Neural-network predictions.

Ti18Fe16Cu2Ni5Ru3 in Immm, orthorhombic by ML-r2SCAN → (ρλ)_max (worst transport axis) 32 ×10⁻¹⁶ Ω m²